Formula & Symmetry & System & Method & Result \\
\hline
Hf2Sc3NiN3 & P2/c & (001) surface & ML-r2SCAN meta-GGA & r²SCAN adsorption energy of H$_2$O -1.12 eV \\
TiBe$_3$In$_2$ & P$\bar{3}$m1, trigonal & (0001) facet & ML-RPBE & DFT (RPBE) adsorption energy for H* 0.04 eV \\
Pt$_2$InSn$_2$ & P$\bar{3}$m1, trigonal & (0001) facet & an ML model of the study of adsorption in HSE06 (starting from r²SCAN's structures) & E$_{ads}$ of H$_2$O (HSE06) -0.30 eV \\
LaPtPb & F$\bar{4}$3m, cubic & (110) facet & ML-RPBE & DFT (RPBE) adsorption energy for C* 3.28 eV \\
BaMnO$_2$ & P3$_1$21, trigonal & (0001) facet & ML-RPBE & *COOH adsorption energy ΔE from RPBE -1.03 eV \\
InPdSi$_2$ & Pnma, orthorhombic & (101) facet & ML-RPBE & DFT (RPBE) adsorption energy for H* -0.25 eV \\
ZnMoS$_4$ & I$\bar{4}$, tetragonal & (102) facet & ML-RPBE & DFT (RPBE) adsorption energy for N* 1.54 eV \\
AgAsSe & P213 & (100) surface & ML-r2SCAN meta-GGA & r²SCAN adsorption energy of NH$_2$ 0.43 eV \\
MgPdAgGa & F$\bar{4}$3m, cubic & (111) facet & ML-RPBE & DFT (RPBE) adsorption energy for H* 0.03 eV \\
DyFeSi & P4/nmm, tetragonal & (100) facet & ML-r2SCAN meta-GGA & r²SCAN adsorption energy of N -1.98 eV \\
Ca$_4$Ru$_3$Ga & Pmm2, orthorhombic & (013) facet & an ML model of the study of adsorption in HSE06 (starting from r²SCAN's structures) & E$_{ads}$ of CO (HSE06) -2.27 eV \\
MnHfN$_2$ & P4/mmm, tetragonal & (100) facet & ML-RPBE & DFT (RPBE) adsorption energy for H* -0.30 eV \\
NdPdAs2 & P4/nmm & (101) surface & ML-RPBE & DFT (RPBE) adsorption energy for O* -0.47 eV \\
Zn$_2$Ti$_2$O$_5$ & P2/m, monoclinic & (10$\bar{1}$) facet & ML-r2SCAN meta-GGA & r²SCAN adsorption energy of NH$_3$ -0.93 eV \\
Hf$_3$Cu$_2$Ga$_3$ & Cmcm, orthorhombic & (001) facet & ML-RPBE & *CO adsorption energy ΔE from RPBE -2.06 eV \\
LiGdCu$_6$O$_8$ & P2/m, monoclinic & (100) facet & an ML model of the study of adsorption in HSE06 (starting from r²SCAN's structures) & HSE06 ΔE$_{ads}$(O) 3.02 eV \\